Bi5V2O12 (C2)
functional: ML-r²SCAN
formation energy: -1.75 eV/atom

Bi3InO6 (Ia-3)
functional: ML-optB86b-vdW
formation energy: -1.32 eV/atom

MgWCl6 (C2/c)
functional: ML-r2SCAN+U
formation energy: -1.46 eV/atom

ScTaRu2 (Fm-3m)
functional: ML-r²SCAN
formation energy: -0.68 eV/atom

CuGePS (Pca21)
functional: ML-r²SCAN
formation energy: -0.28 eV/atom

Er2SnS5 (P4_2/mcm)
functional: ML-r²SCAN
formation energy: -1.59 eV/atom

PbDy4Te3 (Cmmm)
functional: ML-r²SCAN
formation energy: -1.37 eV/atom

KTi2As2O (I4/mcm)
functional: ML-r²SCAN
formation energy: -1.54 eV/atom